Output of a DFT surrogate for known or invented materials (not simulated directly)

With an ML model of a dielectric-dependent hybrid + SOC, we obtain for a PbHf0.25Ti0.75O3/CaSnO3 heterostructure, strained to SrTiO3 (001) (remark: this method failed a lab check) a VBO (PbHf0.25Ti0.75O3 relative to CaSnO3) of 1.9 eV.
With ML-r²SCAN, we obtain for the (21-31) face of rhombohedral Mo3Rh3Pt2 (space group R3) a r²SCAN adsorption energy of H of -0.8 eV.
Calculations on MnPS3(001) (C2/m) covered by InSb(111)A (F-43m) with ML-r²SCAN+rVV10 (remark: this method failed a lab check) yield a separation work of 0.3 J/m².
Calculations on Cl on O's site in Sr2GeO4 (space group Fddd) (in the growth that favours it most) with ML-r²SCAN with HSE06 band edges (remark: further charges may be stable) yield an E_form (E_F at midgap) of 1.4 eV.
With ML-r²SCAN+rVV10, we obtain for Mg and S on each other's sites in Tb2MgAl2S7 (space group R3) (charge: 0) a defect formation energy E_form of a closely spaced antisite pair of 5.4 eV.
With ML-r²SCAN, we obtain for Zn2InSi3GeP5 (space group P-1) a conduction-band effective mass of 0.5 m0.
With ML-r²SCAN+rVV10, we obtain for La–As–Sb–Te glass (19 at.% La, 10 at.% As, 8 at.% Sb and 63 at.% Te) (remark: a learned potential made the glass) a density of 5.8 g/cm^3.
With ML-r²SCAN+rVV10, we obtain for Ge–As–Te glass (10 at.% Ge, 49 at.% As and 41 at.% Te) (remark: a learned potential made the glass) a density of 5.2 g/cm^3.